Within ML-r2SCAN+rVV10, amorphous Hf83Al12Zr5 oxynitride with 43% N (remark: a learned potential made the glass) is found to have a density of 9.22 g/cm³.
MgB2S4 in Imma was studied in ML-r²SCAN, where its estimated band gap equals 1.62 eV.
The (131) surface of SrCaGa4Se8 in Fddd was studied in ML-r²SCAN, where its surface energy equals 0.42 J/m2.
R-3m Bi2GeTe4(0001) on Fm-3m LiF(100) was studied in ML-r2SCAN+rVV10 with HSE06 band edges, where its valence offset (film less substrate) equals 4.47 eV.
single-layer ZrS2 supported on Ta2Se was studied in ML-r2SCAN+rVV10 with HSE06 band edges (remark: this method failed a lab check), where its electron barrier equals 0.26 eV.
Within ML-r2SCAN+U, ScMn2VBi2O9 in C2/c (remark: without LO-TO splitting) is found to have a highest zone-center phonon frequency of 810 cm-1.
orthorhombic Zr2Rh2Al in #71 was studied in ML-r²SCAN, where its shear modulus equals 41.7 GPa.
tetragonal Al2GaSn3Sb3O18 in #102 (at a temperature of 300 K) was studied in ML-r²SCAN, where its isotopically pure lattice thermal conductivity equals 20.8 W/(m K).
Within ML-r²SCAN, the amorphous ZrO2–HfTl interface, with 4.5 O/nm² at the interface (remark: a learned potential made the glass) is found to have a unrelaxed work of separation of 3.66 J/m².
the cubic Rb2LiLuCl6 (1 1 1) surface in #225 was studied in ML-r²SCAN, where its ionization energy equals 6.63 eV.
Within ML-r2SCAN with HSE06 band edges, the O vacancy in monoclinic gallium niobate in #15 (remark: further charges may be stable) is found to have a transition level above valence band (+1/0) of 3.68 eV.
Within ML-r2SCAN+rVV10, Cu(001) on top of WSi-terminated W5Si3(110) (W5Si3 type) (remark: this method failed a lab check) is found to have a work of separation of 3.89 J/m².
Within ML-r²SCAN, the rhombohedral LaLiO3 (10-14) surface in #167 is found to have a surface energy of 0.75 J/m2.
cubic LiAuSi2Cl6 in #205 was studied in ML-r²SCAN, where its bulk modulus equals 9.5 GPa.
monoclinic Li2Co5O10 in #12 was studied in ML-r2SCAN+rVV10, where its bulk modulus equals 100 GPa.
orthorhombic La2CoSbO7 in #74 (temperature: 300) was studied in ML-r²SCAN, where its mean lattice thermal conductivity with one isotope of each element at 300 K by the Boltzmann equation in r2SCAN equals 3.21 W/(m K).
Interstitial H in LiSbF6 in R-3 was studied in ML-r2SCAN with HSE06 band edges (remark: further charges may be stable), where its transition level above valence band (+1/0) equals 5.78 eV.
trigonal Pt3B8S14 in #147 was studied in ML-r2SCAN and r2SCAN+rVV10, where its static dielectric constant equals 7.9.
Migration of the S interstitial in cubic Tl3NbS4 in #217 (path: the easiest) was studied in ML-r2SCAN+rVV10 on a learned potential's paths, where its migration barrier equals 0.46 eV.
amorphous Te82Sr8La6Mg4 oxide was studied in ML-r²SCAN (remark: a learned potential made the glass), where its formation energy equals -1.70 eV/atom.
Migration of the Ni interstitial in rhombohedral Sc3Ni8Ir in #160 (path: the easiest) was studied in ML-r2SCAN on a learned potential's paths, where its migration barrier equals 0.39 eV.
Mn4Co2GeP2O15 in P-1 was studied in ML-r2SCAN+U and HSE06, where its electronic permittivity equals 3.85.
the triclinic CaNi2O5 (1 0 -3) surface in #2 was studied in ML-r²SCAN, where its ionization energy equals 5.32 eV.
Bi(0001) on top of MoSi-terminated Mo3Si(001) (A15 type) was studied in ML-r2SCAN+rVV10 (remark: this method failed a lab check), where its work of separation equals 1.58 J/m².